{"formula": "orthorhombic Mn3FeCu3Ni", "sg": "Cmmm", "xc": "ML-r²SCAN", "ΔHf [eV atom⁻¹]": -0.04}